Estimated by a model fitted to DFT

ML-r2SCAN+rVV10 run on Zr3Te(100) [I-4]/cesium lead bromide (100) [Pm-3m] interface (remark: this method failed a lab check: work of separation) finished: interfacial work of separation = 1.5 J m-2
ML-r2SCAN+rVV10 run on ditantalum nitride (0001) [P-31m]/Cs2HgO2(001) [I4/mmm] interface (remark: this method failed a lab check: work of separation) finished: interfacial work of separation = 0.9 J m-2
ML-r2SCAN+rVV10 run on lanthanum monoselenide (100) [Fm-3m]/TaNi3(010) [Pmmn] interface finished: interfacial work of separation = 2.9 J m-2
ML-r2SCAN+rVV10 run on cadmium(10-10) [P63/mmc]/barium magnesium niobate (10-12) [P-3m1] interface (remark: this method failed a lab check: work of separation) finished: interfacial work of separation = 0.8 J m-2
ML-r2SCAN+rVV10 run on ruthenium(0001) [P63/mmc]/TbMg(100) [Pm-3m] interface finished: interfacial work of separation = 3.7 J m-2
ML-r2SCAN+rVV10 run on HoHg(111) [Pm-3m]/rubidium telluride (111) [Fm-3m] interface (remark: this method failed a lab check: work of separation) finished: interfacial work of separation = 0.6 J m-2
ML-r2SCAN+rVV10 run on Fm-3m YSb(100) on Pnnm PtGe2(101) finished: interfacial work of separation = 1.7 J m-2
ML-r2SCAN+rVV10 run on cobalt monosilicide (111) [P213]/TiIr3(111) [Pm-3m] interface finished: interfacial work of separation = 4.4 J m-2
ML-r2SCAN+rVV10 run on dicobalt boride (101) [I4/mcm]/CaZn2P2(10-11) [P-3m1] interface (remark: this method failed a lab check: work of separation) finished: interfacial work of separation = 2.2 J m-2
ML-r2SCAN+rVV10 run on tantalum(100) [Im-3m]/SrSi6N8(100) [Imm2] interface (remark: this method failed a lab check: work of separation) finished: interfacial work of separation = 3.2 J m-2
ML-r2SCAN+rVV10 run on ditantalum silicide (211) [I4/mcm]/RbErO2(10-14) [R-3m] interface (remark: this method failed a lab check: work of separation) finished: interfacial work of separation = 1.3 J m-2
ML-r2SCAN+rVV10 run on barium zirconate (100) [Pm-3m]/Sr2In2O5(100) [Ima2] interface finished: interfacial work of separation = 1.8 J m-2
ML-r2SCAN+rVV10 run on IrGe(101) [Pnma]/antimony telluride (0001) [R-3m] interface (remark: this method failed a lab check: work of separation) finished: interfacial work of separation = 1.1 J m-2
ML-r2SCAN+rVV10 run on P-3m1 Sc2C(0001) on C2/m TiO(20-1) finished: interfacial work of separation = 2.1 J m-2
ML-r2SCAN+rVV10 run on PdCoO2(01-12) [R-3m]/zinc cyanamide (110) [I-42d] interface (remark: this method failed a lab check: work of separation) finished: interfacial work of separation = 1.1 J m-2
ML-r2SCAN+rVV10 run on HoTl(110) [Pm-3m]/SrMg(110) [Pm-3m] interface finished: interfacial work of separation = 1.5 J m-2